Estimates, from a fitted model

# ML-estimated work function [eV]
Mg2O is 3.55